Estimated by a model fitted to DFT

1. germanium, complex of phosphorus at a germanium site and tellurium replacing a germanium atom: ML-predicted HSE06 (remark: shallow levels aren't counted) +2/+1 level relative to the VBM 0.15 eV